formula	functional	remark	barrier height ΦBn [eV]
Ti2AlC(0001)/ScAlN2(010) [wurtzite (10-10)] contact	ML-r²SCAN+rVV10 with HSE06 band edges	this method failed a lab check	1.43
Pd7Se2(001)/potassium magnesium hydride (100) contact, fit 4	ML-r²SCAN+rVV10 with HSE06 band edges	this method failed a lab check	1.34
yttrium sesquicarbide (100)/cubic copper(I) iodide (110) contact	ML-r²SCAN+rVV10 with HSE06 band edges	this method failed a lab check	1.22
terbium arsenide (100)/cubic germanium telluride (110) contact	ML-r²SCAN+rVV10 with HSE06 band edges	this method failed a lab check; 4f levels left out	0.33
P4/mmm MnPd(001) on P-421m BaSe3(100)	ML-r²SCAN+rVV10 with HSE06 band edges	this method failed a lab check	1.16
zirconium digermanide (010)/nickel oxide (100) contact	ML-r²SCAN+rVV10 with HSE06 band edges	this method failed a lab check	2.14
chromium antimonide (10-11)/indium monosulfide (010) contact, fit 4	ML-r²SCAN+rVV10 with HSE06 band edges	this method failed a lab check	0.87
hexagonal cobalt(0001)/sodium chloride (100) contact	ML-r²SCAN+rVV10 with HSE06 band edges	this method failed a lab check	2.54
niobium tetratelluride (100)/strontium yttrium oxide (101) contact, fit 3	ML-r²SCAN+rVV10 with HSE06 band edges	this method failed a lab check	3.07
TiW(110) [bcc (110)]/LaCuO2(01-12) contact	ML-r²SCAN+rVV10 with HSE06 band edges	this method failed a lab check	1.16
Pd2B(101)/magnesium dititanate (001) contact	ML-r²SCAN+rVV10 with HSE06 band edges	this method failed a lab check	1.39
bismuth(01-12)/Sb2TeSe2(0001) contact	ML-r²SCAN+rVV10 with HSE06 band edges	this method failed a lab check	-0.28
diplatinum silicide (100)/magnesium bismuthate (101) contact	ML-r²SCAN+rVV10 with HSE06 band edges	this method failed a lab check	-0.84
diplatinum silicide (112)/cubic gallium nitride (110) contact	ML-r²SCAN+rVV10 with HSE06 band edges	this method failed a lab check	1.02
MgPd(110)/zinc diphosphide (001) contact	ML-r²SCAN+rVV10 with HSE06 band edges	this method failed a lab check	0.87
tantalum diboride (10-11)/zinc gallium selenide (100) contact	ML-r²SCAN+rVV10 with HSE06 band edges	this method failed a lab check	1.14